Properties predicted by machine learning (not first-principles results):

Calculations on amorphous Ge14As21Sb30S35 with ML-r²SCAN+D3 (remark: a learned potential made the glass) yield a ΔEf of -0.1 eV per atom.
Calculations on amorphous Mg53S47 oxynitride with 28% N with ML-DFT (r2SCAN) (remark: a learned potential made the glass) yield a ΔEf of -2.1 eV per atom.
Calculations on amorphous As77Al23 oxynitride with 22% N with ML-DFT (r2SCAN) (remark: a learned potential made the glass) yield a ΔEf of -1.8 eV per atom.
Calculations on amorphous As21Te7Se66S6 with ML-r²SCAN+D3 (remark: a learned potential made the glass) yield a ΔEf of 0.0 eV per atom.
With ML-r²SCAN+D3, we obtain for amorphous Si14As12Se74 (remark: a learned potential made the glass) a ΔEf of -0.1 eV per atom.
Calculations on amorphous Si88Ti12 oxide with ML-DFT (r2SCAN) (remark: a learned potential made the glass) yield a ΔEf of -2.9 eV per atom.
With ML-DFT (r2SCAN), we obtain for amorphous Ta48Si46Mg6 oxide (remark: a learned potential made the glass) a ΔEf of -2.9 eV per atom.
Calculations on amorphous As78Sr16Mg6 oxynitride with 14% N with ML-DFT (r2SCAN) (remark: a learned potential made the glass) yield a ΔEf of -1.9 eV per atom.
With ML-DFT (r2SCAN), we obtain for amorphous 56.1SiO2·23.7Al2O3·20.1La2O3 (remark: a learned potential made the glass) a ΔEf of -3.2 eV per atom.
With ML-DFT (r2SCAN), we obtain for amorphous Si65Ta30La5 oxide (remark: a learned potential made the glass) a ΔEf of -3.0 eV per atom.
Calculations on amorphous Ge19Si11As15Te45Se10 with ML-r²SCAN+D3 (remark: a learned potential made the glass) yield a ΔEf of 0.0 eV per atom.
With ML-DFT (r2SCAN), we obtain for amorphous Sc42Sb35Ta23 oxynitride with 32% N (remark: a learned potential made the glass) a ΔEf of -2.1 eV per atom.
With ML-r²SCAN+D3, we obtain for amorphous Si9S6Te85 (remark: a learned potential made the glass) a ΔEf of 0.1 eV per atom.
With ML-r²SCAN+D3, we obtain for amorphous Si17As26Te46Se11 (remark: a learned potential made the glass) a ΔEf of 0.0 eV per atom.
Calculations on amorphous As74Se26 with ML-r²SCAN+D3 (remark: a learned potential made the glass) yield a ΔEf of 0.1 eV per atom.
Calculations on amorphous Al40Se26Ta26Sc8 oxide with ML-DFT (r2SCAN) (remark: a learned potential made the glass) yield a ΔEf of -2.7 eV per atom.
Calculations on amorphous Sb72Sc28 oxide with ML-DFT (r2SCAN) (remark: a learned potential made the glass) yield a ΔEf of -2.2 eV per atom.
Calculations on amorphous Ga10Si15Te69Se6 with ML-r²SCAN+D3 (remark: a learned potential made the glass) yield a ΔEf of -0.1 eV per atom.
With ML-DFT (r2SCAN), we obtain for amorphous Sb91Ti9 oxynitride with 35% N (remark: a learned potential made the glass) a ΔEf of -1.2 eV per atom.
Calculations on amorphous Si0.91Y0.06Al0.03O1.571N0.256 with ML-DFT (r2SCAN) (remark: a learned potential made the glass) yield a ΔEf of -2.6 eV per atom.
Calculations on amorphous Al59Si38La3 oxide with ML-DFT (r2SCAN) (remark: a learned potential made the glass) yield a ΔEf of -3.1 eV per atom.
With ML-DFT (r2SCAN), we obtain for amorphous Al40Si38Mg17Ti5 oxide (remark: a learned potential made the glass) a ΔEf of -3.0 eV per atom.
Calculations on amorphous Si0.76Mg0.15Sc0.09O1.427N0.252 with ML-DFT (r2SCAN) (remark: a learned potential made the glass) yield a ΔEf of -2.7 eV per atom.
Calculations on amorphous Ge10Se90 with ML-r²SCAN+D3 (remark: a learned potential made the glass) yield a ΔEf of 0.0 eV per atom.
Calculations on amorphous Sb16S53Se31 with ML-r²SCAN+D3 (remark: a learned potential made the glass) yield a ΔEf of 0.0 eV per atom.
With ML-r²SCAN+D3, we obtain for amorphous Ge18Sb16Te12Se33S21 (remark: a learned potential made the glass) a ΔEf of -0.2 eV per atom.
With ML-r²SCAN+D3, we obtain for amorphous Ge33Te25Se42 (remark: a learned potential made the glass) a ΔEf of -0.1 eV per atom.
With ML-r²SCAN+D3, we obtain for amorphous Ge44As8Te30Se18 (remark: a learned potential made the glass) a ΔEf of 0.0 eV per atom.
With ML-r²SCAN+D3, we obtain for amorphous As33Ge19Te48 (remark: a learned potential made the glass) a ΔEf of 0.1 eV per atom.
With ML-r²SCAN+D3, we obtain for amorphous As32Sb9Se59 (remark: a learned potential made the glass) a ΔEf of -0.1 eV per atom.
With ML-r²SCAN+D3, we obtain for amorphous Ge13As53Te34 (remark: a learned potential made the glass) a ΔEf of 0.1 eV per atom.
With ML-r²SCAN+D3, we obtain for amorphous As23Si23Se46Te8 (remark: a learned potential made the glass) a ΔEf of -0.2 eV per atom.